Properties predicted by machine learning for known or invented materials (not calculations)

ML-r2SCAN run on a-SiO2/a-HfO2 heterostructure with a ternary oxide interlayer of 75 cation% La and 25 cation% Na (remark: a learned potential made the glass; this method failed a lab check; the HfO2 is largely crystalline) finished: threshold shift = -0.969 V
ML-r2SCAN+rVV10 run on Te2FeO7 [Cm, no. 8] finished: mean electron mass = 0.56 m_e
ML-r2SCAN run on SrFeSi [P4/nmm, no. 129], (001) surface plane finished: work function = 2.32 eV
ML-r2SCAN run on Zr5In2Te3H2 [P4mm, no. 99] finished: bulk modulus = 59 GPa
an ML model of the study of a defect (r2SCAN+rVV10, against HSE06's band edges) run on Bi4As2S3 [P-3m1], Mg on Bi's site (remark: further charges may be stable) finished: defect's formation energy in mid-gap, under the growth that favours it = 0.95 eV
ML-r2SCAN run on Zr2Zn6Al [P-3m1, no. 164] finished: plasma frequency = 3.96 eV
ML-r2SCAN run on amorphous SiO2/HfO2 with an oxide layer of 75% Cs and 25% In (remark: a learned potential made the glass; this method failed a lab check; the HfO2 is largely crystalline) finished: threshold shift = -1.819 V
ML-r2SCAN run on SrIrCuGa2 [P63/m, no. 176] finished: shear modulus = 28.4 GPa
ML-HSE06 with spin–orbit coupling run on In0.9375Al0.0625As0.875Sb0.125/InxGa1−xAs (x = 0.75) heterojunction, pseudomorphic on GaSb(001) (remark: this method failed a lab check) finished: hole barrier from the first layer into the second = 0.02 eV
ML-r2SCAN with HSE06 band edges run on La3GaO6 [R-3], La vacancy, in the growth that favours it most (remark: further charges may be stable) finished: formation energy with Fermi level in mid gap = 0.92 eV
ML-r2SCAN+rVV10 run on Cs2Na2CeSe4 [C2/m, no. 12], (20-1) surface plane finished: ionization energy = 3.56 eV
ML-r2SCAN+rVV10 run on amorphous Si71Ca29 oxynitride with 54% N (remark: a learned potential made the glass) finished: formation energy = -2.06 eV/atom